ML estimates for possibly hypothetical materials (not calculations)

According to ML-r2SCAN+rVV10 with HSE06 band edges, Fd-3m ZrMo2(111) on P3121 AlPO4(0001) (remark: this method failed a lab check) has a barrier height Φ_Bn of 2.5 eV.